# Properties predicted by machine learning for possibly hypothetical materials

ML-r²SCAN predicts that Na4LiSi7P11 (I-4) (at 300 K) has a phonon thermal conductivity of the isotopically pure crystal of 0.94 W/(m·K).
ML-r2SCAN+rVV10 gives Ba2SiTe2S2 (P21/m) (at 300 K) a phonon thermal conductivity of the isotopically pure crystal of 1.33 W/(m·K).
ML-r2SCAN+rVV10 predicts that In2TeS2 (I41md) has a directionally averaged lattice thermal conductivity κl at 300 K for a monoisotopic composition (Peierls–Boltzmann equation, r2SCAN) of 1.72 W/(m·K).
ML-r2SCAN+rVV10 gives Hg2SiTe4 (I-4) (temperature: 300 K) a phonon thermal conductivity of the isotopically pure crystal of 1.09 W/(m·K).
ML-r2SCAN+rVV10 predicts that Mg2CdTeS2 (Cmc21) (temperature: 300 K) has a phonon thermal conductivity of the isotopically pure crystal of 5.2 W/(m·K).
ML-r2SCAN+rVV10 predicts that Cs4Li2MgHfAs4 (I-42m) (at 300 K) has a phonon thermal conductivity of the isotopically pure crystal of 1.23 W/(m·K).
ML-r2SCAN+rVV10 gives RbYSe2 (R-3m) (temperature: 300 K) a phonon thermal conductivity of the isotopically pure crystal of 4.0 W/(m·K).
ML-r²SCAN gives CsSrBiO3 (P213) (temperature: 300) a directionally averaged lattice thermal conductivity κl at 300 K for a monoisotopic composition (Peierls–Boltzmann equation, r2SCAN) of 0.82 W/(m·K).
ML-r2SCAN+U gives Si2TeO7 (P212121) (temperature: 300 K) a phonon thermal conductivity of the isotopically pure crystal of 4.9 W/(m·K).
ML-r2SCAN+rVV10 gives Na6Sr3Sb3P11 (C2/c) a directionally averaged lattice thermal conductivity κl at 300 K for a monoisotopic composition (Peierls–Boltzmann equation, r2SCAN) of 1.04 W/(m·K).
ML-r2SCAN+rVV10 gives Cs3InS3 (C2/m) (temperature: 300 K) a phonon thermal conductivity of the isotopically pure crystal of 0.43 W/(m·K).
ML-r2SCAN+rVV10 predicts that MgZrSc3C9N17 (C2221) (temperature: 300) has a directionally averaged lattice thermal conductivity κl at 300 K for a monoisotopic composition (Peierls–Boltzmann equation, r2SCAN) of 2.63 W/(m·K).
ML-r2SCAN+rVV10 gives RbCuSe (P63/mmc) a directionally averaged lattice thermal conductivity κl at 300 K for a monoisotopic composition (Peierls–Boltzmann equation, r2SCAN) of 2.93 W/(m·K).
ML-r²SCAN gives P3O4F (P21/c) (at 300 K) a phonon thermal conductivity of the isotopically pure crystal of 1.33 W/(m·K).
ML-r2SCAN+rVV10 predicts that Ga6Sb4Se3 (R3) has a directionally averaged lattice thermal conductivity κl at 300 K for a monoisotopic composition (Peierls–Boltzmann equation, r2SCAN) of 6.0 W/(m·K).
ML-r2SCAN+rVV10 predicts that NaLiSrS2 (Fmmm) (temperature: 300 K) has a phonon thermal conductivity of the isotopically pure crystal of 3.18 W/(m·K).
ML-r²SCAN gives Cs3La2V3O12 (Cc) (temperature: 300) a directionally averaged lattice thermal conductivity κl at 300 K for a monoisotopic composition (Peierls–Boltzmann equation, r2SCAN) of 0.75 W/(m·K).
ML-r²SCAN gives La2MgGeO6 (R-3) a directionally averaged lattice thermal conductivity κl at 300 K for a monoisotopic composition (Peierls–Boltzmann equation, r2SCAN) of 3.12 W/(m·K).
ML-r²SCAN gives LaBO3 (Cc) a directionally averaged lattice thermal conductivity κl at 300 K for a monoisotopic composition (Peierls–Boltzmann equation, r2SCAN) of 2.07 W/(m·K).
ML-r2SCAN+rVV10 predicts that BaTa4Te6S2 (P321) (at 300 K) has a phonon thermal conductivity of the isotopically pure crystal of 2.52 W/(m·K).
ML-r²SCAN predicts that LiBiHfS4 (Imma) has a directionally averaged lattice thermal conductivity κl at 300 K for a monoisotopic composition (Peierls–Boltzmann equation, r2SCAN) of 2.54 W/(m·K).
ML-r2SCAN+U gives MgFeInO4 (Imma) (temperature: 300 K) a phonon thermal conductivity of the isotopically pure crystal of 19.9 W/(m·K).
ML-r²SCAN predicts that Ca2MnSb2 (Ibam) (temperature: 300 K) has a phonon thermal conductivity of the isotopically pure crystal of 2.43 W/(m·K).
ML-r²SCAN gives ScAs3S6 (C2/m) a directionally averaged lattice thermal conductivity κl at 300 K for a monoisotopic composition (Peierls–Boltzmann equation, r2SCAN) of 2.18 W/(m·K).